ML-r²SCAN with HSE06 band edges gives HfPd3 on an AlN(10-10) substrate (remark: this method failed a lab check) an electron barrier of 2.8 eV.
ML-r²SCAN with HSE06 band edges gives TaB on an α-Ga2O3(0001) substrate (remark: this method failed a lab check) an electron barrier of 0.2 eV.
ML-r²SCAN with HSE06 band edges gives Hf5Si3 on a Si(111) substrate, with In segregation (remark: this method failed a lab check) an electron barrier of 0.5 eV.
ML-r²SCAN with HSE06 band edges predicts that Ta2Ni on GaN(10-10) (remark: this method failed a lab check) has an electron barrier of 0.7 eV.
ML-r²SCAN with HSE06 band edges predicts that ScGa on a H-terminated diamond(110) substrate (remark: this method failed a lab check) has an electron barrier of 4.7 eV.
ML-r²SCAN with HSE06 band edges predicts that Nb4N5 on an O-terminated diamond(111) substrate (remark: this method failed a lab check) has an electron barrier of 3.5 eV.
ML-r²SCAN with HSE06 band edges gives NbCrN on diamond(110) (remark: this method failed a lab check) an electron barrier of 4.3 eV.
ML-r²SCAN with HSE06 band edges gives LaCu2 on Si(111), with segregated S (remark: this method failed a lab check) an electron barrier of 0.5 eV.
ML-r²SCAN with HSE06 band edges predicts that LaIr2 on a CdZnTe2(110) substrate (remark: this method failed a lab check) has an electron barrier of 0.3 eV.
ML-r²SCAN with HSE06 band edges gives Mo2C on a SiGe(100) substrate (remark: this method failed a lab check) an electron barrier of 0.7 eV.
ML-r²SCAN with HSE06 band edges predicts that YC2 on an InP(110) substrate (remark: this method failed a lab check) has an electron barrier of 0.2 eV.
ML-r²SCAN with HSE06 band edges gives Zr6FeAl2 on a BeTe(001) substrate (remark: this method failed a lab check) an electron barrier of 1.5 eV.
ML-r²SCAN with HSE06 band edges gives VCo2Ga on an AlN(10-10) substrate (remark: this method failed a lab check) an electron barrier of 2.6 eV.
ML-r²SCAN with HSE06 band edges predicts that HfSn on a β-Ga2O3(001) substrate (remark: this method failed a lab check) has an electron barrier of -0.1 eV.
ML-r²SCAN with HSE06 band edges predicts that RhPb2 on an AlN(10-10) substrate (remark: this method failed a lab check) has an electron barrier of 3.1 eV.
ML-r²SCAN with HSE06 band edges predicts that PtAl2 on a 4H-SiC(0001) substrate (remark: this method failed a lab check) has an electron barrier of 1.6 eV.
ML-r²SCAN with HSE06 band edges gives ErAu2 on a c-BN(110) substrate (remark: this method failed a lab check; 4f levels left out) an electron barrier of 2.3 eV.
ML-r²SCAN with HSE06 band edges predicts that LaCu2 on an AlN(0001) substrate (remark: this method failed a lab check) has an electron barrier of 2.5 eV.
ML-r²SCAN with HSE06 band edges gives Ti3Pt5 on an AlGaN2(0001) substrate (remark: this method failed a lab check) an electron barrier of 1.5 eV.
ML-r²SCAN with HSE06 band edges gives ZrZn2 on an AlP(001) substrate (remark: this method failed a lab check) an electron barrier of 0.5 eV.
ML-r²SCAN with HSE06 band edges gives La2Sn5 on a 4H-SiC(0001) substrate (remark: this method failed a lab check) an electron barrier of 1.3 eV.
ML-r²SCAN with HSE06 band edges gives ZrRu2 on an AlP(001) substrate (remark: this method failed a lab check) an electron barrier of 0.5 eV.
ML-r²SCAN with HSE06 band edges predicts that Pd3Sn on diamond(111) (remark: this method failed a lab check) has an electron barrier of 4.1 eV.
ML-r²SCAN with HSE06 band edges predicts that SrGe on an O-terminated diamond(100) substrate (remark: this method failed a lab check) has an electron barrier of 3.5 eV.
ML-r²SCAN with HSE06 band edges predicts that Y3Si5 on a GaN(0001) substrate (remark: this method failed a lab check) has an electron barrier of 0.6 eV.
ML-r²SCAN with HSE06 band edges gives PtSn2 on c-BN(001) (remark: this method failed a lab check) an electron barrier of 3.2 eV.
ML-r²SCAN with HSE06 band edges predicts that EuSi2 on a BAs(001) substrate (remark: this method failed a lab check) has an electron barrier of 1.2 eV.
ML-r²SCAN with HSE06 band edges gives VPd2 on an AlAs(110) substrate (remark: this method failed a lab check) an electron barrier of 0.9 eV.
ML-r²SCAN with HSE06 band edges gives CrPt3 on a GaN(0001) substrate (remark: this method failed a lab check) an electron barrier of 1.5 eV.
ML-r²SCAN with HSE06 band edges predicts that Pd2B on an AlGaAs2(110) substrate (remark: this method failed a lab check) has an electron barrier of 0.9 eV.
ML-r²SCAN with HSE06 band edges predicts that YIr2 on a Ga2AsSb(001) substrate (remark: this method failed a lab check) has an electron barrier of -0.1 eV.
ML-r²SCAN with HSE06 band edges gives RhIn on an AlGaN2(10-10) substrate (remark: this method failed a lab check) an electron barrier of 2.3 eV.